Neural-network predictions for real and hypothetical materials (not calculations)

formula	space group	system	method	remark	result
P63/mcm Zr5Al3C(10-10) on R-3m MgAl2Se4(0001)	-	-	ML-r2SCAN+rVV10 with HSE06 band edges	this method failed a lab check	electron injection barrier 0.3 eV
crystalline Mo3ZrC4 on amorphous Al2O3	-	-	ML-r2SCAN meta-GGA	a learned potential made the glass	unrelaxed W_sep 1.2 J/m^2
Hg2S3TeZn2	C2, No. 5	-	ML-HSEsol	without LO-TO splitting	top zone-centre optical mode 306 cm⁻¹
Ca5In2S8	P-3m1, No. 164	Li at an interstitial site	ML-r2SCAN with HSE06 band edges	further charges may be stable	trap level Et − Ev (0/+1) 2.2 eV
CoGe3N3	P63/m, No. 176	-	ML-r2SCAN meta-GGA	-	formation energy 0.1 eV/atom
GaGe4S40V20	I-4, No. 82	(110)-oriented surface, from the bulk band edges	ML-r2SCAN meta-GGA	-	E_vac − E_VBM 5.5 eV
CuRaS3Sr	Cmcm, No. 63	-	ML-r2SCAN+rVV10	-	modulus of elasticity in shear 20 GPa
BaO9Si4	P-6c2, No. 188	-	ML-r2SCAN+rVV10	-	modulus of elasticity in shear 76 GPa
CoGaNiTa	F-43m, No. 216	-	ML-r2SCAN meta-GGA	-	formation energy -0.3 eV/atom
C2Mg2Si	P-4m2, No. 115	(100)-oriented surface	ML-r2SCAN meta-GGA	-	E_vac − E_VBM 3.5 eV
crystalline Zr3Ir gate on ZrO2	-	-	ML-r2SCAN meta-GGA	a learned potential made the glass	unrelaxed W_sep 4.3 J/m^2
AlLiSe2	Pnma, No. 62	-	ML-HSE06 hybrid DFT	-	electronic dielectric constant 4.6